Estimates, from a fitted model

# ML-estimated fundamental gap [eV]; ML-estimated elastic modulus [GPa]; ML-estimated incompressibility [GPa]; ML-estimated volume per atom [Å³]; ML-estimated formation enthalpy [eV/atom]
Ba3Ho2Fe3P4Se19, 1.3, 43.6, 38, 26, -1.03
Sr3V2Se3.96S0.04O16, 2.8, 65, 52, 14.6, -2.05
Cd2SiS4, 3.1, 52, 47, 23, -0.82
KNi2Se3, 0.69, 34.9, 30, 23, -0.62
Rb2Sn0.91Au0.1Br5.9, 2.4, 15.7, 13, 34, -1.41
Cr1.98S2.4Se0.6, 0.9, 110, 70, 17.1, -0.87
PbSeF, 1.7, 46.7, 51, 22, -1.32
Na2Ti4O9, 3.4, 149, 110, 12.0, -3.07
Y4Ga0.92In0.08BiSe9, 1.4, 68, 58, 25, -1.56
Ge0.2Te0.6Pb0.8Se0.4, 0.30, 54, 42, 30, -0.37
Al0.47Ga0.53P, 2.4, 129, 90, 20, -0.64
Mg3AlCd12AgTe17, 1.7, 36.3, 38, 33, -0.56
Cs2.9Rb0.1AlAs2, 1.4, 18.3, 16, 39, -0.67
KGaS2, 3.7, 37.4, 31, 25, -1.26
IrSi3C3 [Cm], 1.6, 317, 220, 11.1, -0.28
KNb3Se1.6Te0.4O12, 3.4, 84, 61, 14.8, -2.17
Na0.2K0.8H, 4.7, 27.0, 16, 21, -0.29
Al0.796In0.204P0.1Sb0.9, 1.4, 71, 56, 29, -0.27
TbZn3P3, 0.75, 117, 74, 19.6, -0.75
SrCl1.9I0.1, 7.0, 37.9, 35, 28, -2.83
Zn0.89Ca0.11O, 3.4, 100, 130, 12.5, -1.94
Rb2Ag4Pd3Cl12O24 [P21/c], 2.4, 24.9, 22, 16.6, -0.32
Ca0.95Mg0.05I2, 5.8, 20.2, 15, 40, -1.82
Ti2Mn0.98Fe0.02CoO6, 2.0, 183, 170, 10.6, -2.67
Hf2N2O, 2.9, 250, 210, 12.5, -2.47
Ga2CuS4, 1.6, 71, 60, 19.8, -0.78
MgVTlO5, 2.7, 107, 90, 13.2, -2.13
Tl2SbP2Te0.7S6.3, 2.0, 24.3, 19, 26, -0.37
Cu7VSe5I, 1.1, 53, 51, 20, -0.34
Tb2BaHg2Cl2O5, 3.0, 73, 72, 18.2, -2.48
Ge0.22Te0.2Pb0.8Se0.78, 0.37, 50, 41, 29, -0.42
B0.7C0.3Cl3, 5.6, 10.3, 7.6, 25, -0.85